Rough figures, taken from calculations and perturbed at random.

As for the C-C pair (CSi–CO) in low quartz (SiO2) (remark: C_O–C_Si(+4) may not be converged; the host may rearrange around C_O–C_Si(+4)), the transition level above valence band (+4/+2) with approximate PBE0 comes out at 0.45 eV.
Within approximate DFT-r2SCAN, the free energy of segregation to grain boundaries for Na solute in hcp Co at 600 K comes to about -0.39 eV.
If you need the metastable transition level below conduction band (+2/+1) for S substituting for O (SO) in monoclinic HfO2, approximate DFT-HSE06 gives about 3.38 eV.
The approximate DFT-HSE06 result for the transition level below conduction band (0/-1) of Hf on Y's site next to interstitial H in cubic Y2O3 (Ia-3) is 0.03 eV.
For the shift of the band offsets (In0.25Ga0.75As less GaAs) of In0.25Ga0.75As on (001) GaAs with Bi substitution for As at the interface (areal density 0.78 × 10¹⁴ cm⁻²), approximate DFT-r2SCAN yields 0.00 eV.
In approximate DFT-r2SCAN, the segregation energy (from the interior of Al0.25Ga0.75As) associated with interfacial Ge occupying Al or Ga lattice sites in the Al0.25Ga0.75As/GaAs(001) heterostructure (areal density 1.56 × 10¹⁴ cm⁻²) is -0.01 eV.
This section concerns the Sn–vacancy pair moving on the Ni sublattice in fcc Ni, whose top of the highest hop in which the guest moves in approximate DFT-r2SCAN is about 0.84 eV.
For the electron barrier from the lower sheet into the upper of a WTe2/ZrS2 heterobilayer (remark: unreliable, as it has next to no gap), approximate r2SCAN+rVV10 with HSE06 band edges yields about 1.30 eV.
Property: work of separation; system: Rh(111) on LaGaO3(120) (orthorhombic perovskite structure) (remark: this method failed a lab check: a work of adhesion's change between two substrates); approximate r2SCAN+rVV10 value: 2.08 J/m².
For the Cl–vacancy pair moving on the O sublattice in zircon-type HfSiO4 (3+ charge state), the migration barrier (in all three dimensions) at the approximate DFT-HSE06 level of theory is 3.21 eV.
The approximate DFT-HSE06 value of the binding energy (positive if they attract) (between neutral defects) for the Pt-Ga pair (PtSi–GaSi) in Si-I is 0.8 eV.
Based on approximate r2SCAN (VASP, on a learned potential's structure, grain ang: 14, mesh ang: 32, relaxed ang: 10), the segregation energy per defect for a Σ11(113) coincidence-site-lattice boundary in rhodium hosting nitrogen in interstitial cavity 1 (cell size ×2) is estimated at -0.39 eV.
The hole barrier from the lower sheet into the upper obtained with approximate r2SCAN+rVV10 with HSE06 band edges for a GaSe/WTeS heterobilayer (remark: this method failed a lab check: barrier for holes) is -0.23 eV.
According to approximate PBE0, the transition level above valence band (+1/0) for the H-Zn pair (H_i–Zn_Sn) in tetragonal rutile SnO2 (remark: the host may rearrange around Zn_Sn–H_i(+1)) equals 1.46 eV.
The predicted binding energy (positive if they attract) (between neutral defects) for the Y-K pair (YSn–KSn) in α-SnO, using approximate DFT-HSE06, is about 0.9 eV.
Turning to the interface of In0.5Ga0.5P grown on (001) GaAs, the approximate DFT-HSE06 valence band offset (In0.5Ga0.5P less GaAs) amounts to -0.28 eV.
